Compound; Space group; Theory; Band center of the strongest IR absorption [cm^-1]
orthorhombic Ca(NH₃)₂(GaH₄)₂; Cmm2; ML-r2SCAN+rVV10 and r2SCAN; 2021
rhombohedral Sb₂P₂S₆; R-3; ML-r2SCAN+rVV10 and r2SCAN; 469
monoclinic CdS₂O₅; C2/c; ML-r2SCAN+rVV10 and HSE06; 952
MnNiW2O6F4; P21/c; ML-r2SCAN+U and HSE06; 701
NaP4N7; C2/c; ML-r²SCAN; 1048
trigonal Na₂ZnNiF₆; P321; ML-r2SCAN+U and HSE06; 378
rhombohedral Bi₂TeSe₂; R3m; ML-r2SCAN+rVV10 and r2SCAN; 70
tetragonal YNbO₄; I4₁/a; ML-r²SCAN; 686
monoclinic Ca₂CoHfO₆; P2₁/c; ML-r2SCAN+U and PBEsol+U; 494
rhombohedral LaAgTeSe; R-3m; ML-r2SCAN+rVV10 and r2SCAN; 141
triclinic Mg₄TeSe₂S; P-1; ML-r2SCAN+rVV10 and r2SCAN; 294
hexagonal Ba₃ZrO₅; P6₃/mmc; ML-r²SCAN; 263